Formula  Symmetry  Method  Remark  Result
monoclinic Ba2CuSi2O7  -  ML-DFT-r2SCAN  without LO-TO splitting  highest optical phonon frequency at Γ 1006 cm-1
PuO2Br2  P-1, no. 2  ML-r2SCAN+D4  -  modulus of elasticity in shear 9.4 GPa